Estimated by a model fitted to DFT

compound	case	method	remark	ε(+1/0) above the valence band maximum [eV]
β-Ga2O3	single La atom replacing Ga and the Ti_Ga substitutional defect side by side	surrogate HSE06	shallow levels aren't counted	3.67